Surrogate-model predictions

CdTe(110) (F-43m)/SrGa4O7(001) (C2/c) stack
functional: ML-estimated r2SCAN+rVV10
work of separation: 0.89 J/m²

ZrGe(010) (Pnma)/DyH2(110) (Fm-3m) stack
functional: ML-estimated r2SCAN+rVV10
work of separation: 2 J/m²

Fm-3m Ir2P(111) on Pm-3n Mo3Ga(110)
functional: ML-estimated r2SCAN+rVV10
work of separation: 4.53 J/m²

Im-3m Ta(110) on P6/mmm LaGa2(0001)
functional: ML-estimated r2SCAN+rVV10
work of separation: 3.61 J/m²

TaB2(0001) (P6/mmm)/Cu3Ge(001) (Pmmn) stack
functional: ML-estimated r2SCAN+rVV10
work of separation: 3.98 J/m²

KTaO3(110)/Pb(111) interface
functional: ML-estimated r2SCAN+rVV10
remark: this method failed a lab check: a work of adhesion's change between two substrates
work of separation: 0.44 J/m²

P63/mmc CuS(0001) on P63mc MoN(11-20)
functional: ML-estimated r2SCAN+rVV10
work of separation: 2.4 J/m²

CoSi(110) (P2_13)/AgAlSe2(101) (I-42d) stack
functional: ML-estimated r2SCAN+rVV10
remark: this method failed a lab check: work of separation
work of separation: 1.2 J/m²

AgLaOS(001) (P4/nmm)/Cs2Se3(010) (Cmc2_1) stack
functional: ML-estimated r2SCAN+rVV10
work of separation: 0.91 J/m²

TiSi2(021) (Cmcm)/ZrO2(100) (P4_2/nmc) stack
functional: ML-estimated r2SCAN+rVV10
remark: this method failed a lab check: work of separation
work of separation: 1 J/m²

NiSi2(110) (Fm-3m)/TiGa3(112) (I4/mmm) stack
functional: ML-estimated r2SCAN+rVV10
work of separation: 2.2 J/m²

SrPd5(10-10) (P6/mmm)/B13C2(01-12) (R-3m) stack
functional: ML-estimated r2SCAN+rVV10
work of separation: 4.19 J/m²